Predictions of a model fitted to DFT for known or invented materials

Ta6Al3In7Ga6Ag10Rh6 (P1, triclinic) by ML-r2SCAN => shear modulus of elasticity 48.2 GPa
CuZn2V2O8 (P-1) by ML-r2SCAN+U => shear modulus of elasticity 37.6 GPa